A fitted model's guesses.

- C10H12N2NiO6S2 in P-1, no. 2: ML-r2SCAN+rVV10 shifted to the HSE06 gap photon energy at which the direct absorption coefficient reaches 10 μm⁻¹ 4.59 eV
- Pd4Hf3Al in I4/mmm, no. 139: ML-DFT (r2SCAN) C33 192 GPa